Output of a DFT surrogate (not simulated directly):

an ML model of a dielectric-dependent hybrid+SOC predicts that LaGaO3/NaTa0.5Sb0.5O3 on KTaO3(001) (remark: this method failed a lab check) has a conduction band step from the first layer to the second layer of -1.03 eV. an ML model of a dielectric-dependent hybrid+SOC predicts that KNbO$_3$/BiAlO$_3$, (001) orientation, at the in-plane lattice constant of AgTaO$_3$ (remark: this method failed a lab check) has a conduction band step from the first layer to the second layer of 0.35 eV. an ML model of a dielectric-dependent hybrid+SOC predicts that β-Ga$_2$O$_3$/β-(In$_x$Ga$_{1-x}$)$_2$O$_3$ (x = 0.25), (001) orientation, at the in-plane lattice constant of β-AlIn$_{0.25}$Ga$_{0.75}$O$_3$ (remark: this method failed a lab check) has a conduction band step from the first layer to the second layer of -0.36 eV. an ML model of a dielectric-dependent hybrid+SOC gives β-(Al$_x$Ga$_{1-x}$)$_2$O$_3$ (x = 0.625)/β-(Al$_x$Ga$_{1-x}$)$_2$O$_3$ (x = 0.75), (010) orientation, at the in-plane lattice constant of β-Ga$_2$O$_3$ (remark: this method failed a lab check) a conduction band step from the first layer to the second layer of 0.18 eV.